An Y substitutional on Cd in tetragonal ordered Cd0.5Zn0.5SiP2 (I-4, #82) was studied in ML-r2SCAN with HSE06 band edges (remark: further charges may be stable), where its (1+/0) donor level above the valence band equals 1.89 eV. gallium-germanium-tellurium-selenium glass (6 at.% Ga, 15 at.% Ge, 62 at.% Te and 17 at.% Se) was studied in an ML model of a learned potential, where its ρ_mass equals 5.17 g/cc. Within ML-r2SCAN+rVV10 with HSE06 band edges, CdTe(111)B on top of SrV2O6(100), lattice match 2 is found to have a valence band lineup (CdTe measured from SrV2O6) of 3.69 eV. the InSb0.0625As0.9375/Al0.5In0.5As heterojunction, coherently strained to (001)-oriented InP was studied in ML-HSE06 with spin–orbit coupling (remark: this method failed a lab check), where its conduction band lineup (In0.5Al0.5As measured from InAs0.9375Sb0.0625) equals 0.70 eV.